Estimated by a model fitted to DFT

Task: estimate the surrogate HSE06 result for Sc on Zn's site next to a vacancy of O in InGaZnO4 [P2/m] (an ordered alloy).
Answer: charge-neutral pair binding energy -0.23 eV

Task: estimate the ML-predicted HSE06 hybrid DFT result for the vanadium interstitial complexed with a Ga substitutional on Si in α-quartz silicon dioxide [P3<sub>2</sub>21].
Answer: binding energy (positive if they attract) (between neutral defects) 5.7 eV

Task: estimate the surrogate HSE06 result for a nearest-neighbor pair of substitutional Pt on the C sublattice and substitutional Al on the C sublattice in diamond.
Answer: binding energy of the -1 complex 0.83 eV

Task: estimate the estimated HSE06 result for an interstitial Fe atom in the first coordination shell of substitutional I on the O site in monoclinic HfO2.
Answer: pair binding energy (I_O(+1) + Fe_i(+1) → I_O–Fe_i(+2)) 0.06 eV

Q: What does ML-HSE06 give for the 1NN complex of Sr substituting for Ga with Si occupying one Ga site in zinc-blende GaSb?
A: The binding energy in the neutral charge state is 1.09 eV.

Task: estimate the surrogate HSE06 result for a Pd atom occupying a C site beside O on the C site in 3C-SiC.
Answer: binding energy at E_F = the valence band's top -0.91 eV

Task: estimate the ML-predicted HSE06 result for the K_Zr-Ti_Zr complex in monoclinic ZrO2.
Answer: binding energy of the pair in charge state -1 1.01 eV

Q: What does ML-HSE06 give for the Fe_Ti-P_Ti complex in anatase TiO2?
A: The binding energy with the Fermi level at the conduction band's bottom is 0.35 eV.

Q: What does ML-predicted HSE06 give for the nearest-neighbour pair of F at an interstitial site and interstitial Co in diamond cubic Si [Fd-3m]?
A: The binding energy when E_F lies at mid-gap is 0.48 eV.

Q: What does ML-estimated HSE06 give for the W_Hf-V_Zr complex in HfZrO4 [Pc] (an ordered alloy)?
A: The energy released by the reaction W_Hf(+2) + v_Zr(-4) → W_Hf–v_Zr(-2) is 1.95 eV.

Task: estimate the ML-HSE06 result for In on Mo's site next to Y on Mo's site in 2H-MoS2 [P63/mmc].
Answer: charge-neutral pair binding energy 0.16 eV

Task: estimate the surrogate HSE06 result for Ge on Ga's site next to Zn on Ga's site in monoclinic Ga2O3.
Answer: association energy for Ge_Ga(+1) + Zn_Ga(0) → Ge_Ga–Zn_Ga(+1) 0.15 eV

Task: estimate the ML-estimated HSE06 result for one Sn atom in place of a host Al atom and a single F atom replacing O side by side in α-Al2O3.
Answer: energy lowering upon pairing, F_O(+1) + Sn_Al(-1) → F_O–Sn_Al(0) 1.39 eV

Q: What does ML-estimated HSE06 give for B occupying one Ge site paired with an interstitial Be atom at nearest-neighbour distance in diamond-cubic Ge [Fd-3m]?
A: The binding energy (positive if they attract) (Fermi level at the valence band's top) is 0.78 eV.

Q: What does ML-HSE06 give for the N_i defect next to the Hf_Ga substitutional defect in wurtzite GaN [P63mc]?
A: The reaction energy gain for Hf_Ga(+1) + N_i(-1) → Hf_Ga–N_i(0) is 1.47 eV.

Task: estimate the ML-estimated HSE06 result for the Cl_Se-Si_Zn pair in zinc-blende ZnSe [F-43m].
Answer: binding energy (positive if they attract) (between neutral defects) 0.67 eV

Task: estimate the surrogate HSE06 result for a complex of Hf in place of one Al atom and interstitial Li in wurtzite AlN.
Answer: binding energy at E_F = the conduction band's bottom 1.55 eV

Task: estimate the surrogate HSE06 result for the Hf-on-Mg substitution immediately neighbouring the Sr_Mg substitutional defect in MgO [Fm-3m].
Answer: binding energy evaluated at the conduction band's bottom 0.29 eV

Task: estimate the ML-HSE06 result for In on Sr's site next to Se on O's site in tetragonal SrTiO3.
Answer: complex binding energy, In_Sr(+1) + Se_O(+6) → In_Sr–Se_O(+7) 0.27 eV

Task: estimate the estimated HSE06 result for a complex of substitutional Sr on the Y site and the Mn interstitial at nearest-neighbour separation in bixbyite Y2O3.
Answer: binding energy of the pair in charge state +2 1.15 eV

Q: What does ML-predicted HSE06 give for a complex of a chlorine interstitial and a potassium atom at an interstitial site in HfSiO4 [I41/amd]?
A: The binding energy (Fermi level at mid-gap) is 0.63 eV.

Task: estimate the ML-estimated HSE06 result for Li on Zn's site next to interstitial Be in zinc-blende ZnS.
Answer: binding energy of the pair in charge state +1 1.46 eV

Q: What does ML-HSE06 give for the 1NN complex of O at an interstitial site with F on the O sublattice in c-In2O3?
A: The energy lowering upon pairing, F_O(+1) + O_i(0) → F_O–O_i(+1) is 0.21 eV.

Q: What does ML-HSE06 give for Sn on Si's site next to interstitial Li in β-Si3N4?
A: The charge-neutral pair binding energy is 1.04 eV.

Task: estimate the surrogate HSE06 result for C on the N site paired with a Zn atom occupying a B site in c-BN.
Answer: reaction energy gain for C_N(0) + Zn_B(-1) → C_N–Zn_B(-1) 0.27 eV

Q: What does surrogate HSE06 give for the nearest-neighbour pair of Ta occupying one Ga site and a single Ga vacancy in zinc-blende GaAs [F-43m]?
A: The neutral-state association energy is 2.21 eV.

Q: What does ML-estimated HSE06 give for P on La's site next to Zn on La's site in hexagonal La2O3?
A: The energy released by the reaction P_La(+2) + Zn_La(-1) → P_La–Zn_La(+1) is 0.8 eV.

Q: What does surrogate HSE06 give for the Sn_O-Mn_i complex in rutile SnO2 [P42/mnm]?
A: The defect-pair binding energy for Sn_O(+1) + Mn_i(+2) → Sn_O–Mn_i(+3) is 0.64 eV.

Q: What does surrogate HSE06 give for the nearest-neighbour pair of the Sc monovacancy and a single Ca atom replacing Sc in bixbyite Sc2O3?
A: The binding energy for all-neutral constituents is 1.24 eV.

Q: What does ML-estimated HSE06 give for the first-neighbour pair formed by substitutional Nb on the Zr site and Ca occupying one Zr site in ZrSiO4 [I41/amd]?
A: The binding energy with the Fermi level at mid-gap is 0.75 eV.

Q: What does ML-estimated HSE06 give for the first-neighbour pair formed by an empty P lattice site and F at an interstitial site in zinc-blende InP?
A: The binding energy of the complex formed via v_P(+1) + F_i(-1) → v_P–F_i(0) is 1.36 eV.

Q: What does ML-HSE06 give for the 1NN complex of substitutional B on the Be site with Ag substituting for Be in wurtzite BeO?
A: The energy gain upon Ag_Be(0) + B_Be(+1) → Ag_Be–B_Be(+1) is 0.44 eV.